Surrogate-model predictions for materials that may not exist (not simulated directly):

When a neutral carbon vacancy in C3Mo2ScTi in Cm (C-rich) is calculated with ML-r2SCAN, the formation energy is 1.24 eV. We ran ML-r2SCAN on the (2-1-12) surface of SrHfWO6 in P312 and found that its surface energy is 0.82 J/m2. When ML SnSe2/TiS2 is calculated with ML-r2SCAN+rVV10, the unrelaxed work of separation is 0.24 J/m². We ran ML-r2SCAN+rVV10 on C12H21NO4 in P1 and found that its formation energy is -0.32 eV/atom. When an I41md TaP (001)/Pmc21 YAlN2 (010) [wurtzite (10-10)] stack is calculated with ML-r2SCAN+rVV10 with HSE06 band edges (remark: this method failed a lab check), the electron barrier is 1.10 eV. When a Nb (110) coating on Bi2O3 (−101) (bismite structure) is calculated with ML-r2SCAN+rVV10 (remark: this method failed a lab check), the work of separation is 3.09 J/m². We ran ML-HSE06 on a learned potential's paths on oxygen vacancy hopping in CaO6V2 in C2/c (ion charge: -2, path: the easiest) and found that its migration barrier is 0.52 eV. When a phosphorus vacancy in Ba5P8 in C2/m is calculated with ML-DD-RSH-CAM (remark: further charges may be stable), the transition level above valence band (+1/0) is 1.66 eV. We ran ML-r2SCAN+rVV10 on AsAu5Fe2Rb8Sb4 in Pm and found that its hole mass is 2.36 m_e. We ran ML-HSE06 on the (103) surface plane of Ge4SrTe5 in Immm (from the bulk band edges) and found that its ionization energy is 4.31 eV. We ran ML-HSE06 on Bi2S6Sn3 in C2/m and found that its electronic permittivity is 15.5. When Sr on Hf's site in Hf3ZrS8 in R-3m (in the growth that favours it most) is calculated with ML-r2SCAN+rVV10 with HSE06 band edges (remark: further charges may be stable), the formation energy with Fermi level in mid gap is 2.39 eV. When non-crystalline Ni46Ti17B37 (at.%) is calculated with ML-r2SCAN (remark: a learned potential made the glass), the formation energy is -0.34 eV/atom. We ran ML-r2SCAN+rVV10 on amorphous N39H31Si30 at 2.154 g/cm³ (remark: a learned potential made the glass) and found that its Young's modulus is 95 GPa. When Ir2Sc7Se2 in Imm2 is calculated with ML-PBEsol, the predicted band gap is 0.00 eV. We ran ML-r2SCAN on Ba2Bi3Ga2O10 in P21 and found that its predicted band gap is 0.63 eV. We ran ML-r2SCAN on CeVO4F in C2/m and found that its hole mass is 3.4 m_e. When the (12-32) surface plane of CoPd2Rh4 in R-3m is calculated with ML-PBEsol, the surface energy is 2.21 J/m2. When BBe2FO3 in R-3c is calculated with ML-r2SCAN, the bulk modulus is 120 GPa. We ran ML-HSE06 on the (011) surface of RbSmGaH7 in P-1 (from the bulk band edges) (remark: 4f levels left out) and found that its ionization energy is 5.86 eV. When Fr2LiAlP2 in Ibam is calculated with ML-r2SCAN+rVV10, the hole mass is 1.19 m_e. When Rb3Sb2Si3 in R-3m is calculated with ML-r2SCAN and r2SCAN+rVV10, the electronic permittivity is 6.76. We ran ML-r2SCAN+rVV10 with HSE06 band edges on Fm-3m Na2Se (111) on P-62m CaAgP (10-10) and found that its valence offset (film less substrate) is -2.78 eV. When a Sr (001) coating on SiO2 (110) (rutile structure) is calculated with ML-r2SCAN+rVV10 (remark: this method failed a lab check), the work of separation is 1.69 J/m².